Surrogate-model predictions

## OsSi (100) (P2_13) on top of SiO2 (01-11) (P3_221)
surrogate r²SCAN+rVV10 results
work of separation per unit area: 1.96 J/m^2

## Fm-3m HoTe(100) on P41212 Ti5Si4(001)
surrogate r²SCAN+rVV10 results
work of separation per unit area: 1.69 J/m^2

## TbAs (100) (Fm-3m) on top of HfTe2 (0001) (P-3m1)
surrogate r²SCAN+rVV10 results
work of separation per unit area: 0.42 J/m^2

## Zr3O (0001) (R-3c) on top of TmAu (110) (Pm-3m)
surrogate r²SCAN+rVV10 results
work of separation per unit area: 2.98 J/m^2

## Pt (001)/N-ended Ta2N (11−21) stack
surrogate r²SCAN+rVV10 results
remark: this method has passed no lab check, and failed one on pairs that react
interface separation energy: 3.3 J/m^2

## BaZnF4 (010) (Cmc2_1) on top of Pb3O4 (100) (Pbam)
surrogate r²SCAN+rVV10 results
work of separation per unit area: 0.46 J/m^2

## LaCd (100) (Pm-3m) on top of Ni3N (0001) (P6_322)
surrogate r²SCAN+rVV10 results
work of separation per unit area: 4.07 J/m^2

## Tb (10-11) (P6_3/mmc) on top of BN (0001) (P6_3/mmc)
surrogate r²SCAN+rVV10 results
remark: this method failed a lab check: work of separation
work of separation per unit area: 0.62 J/m^2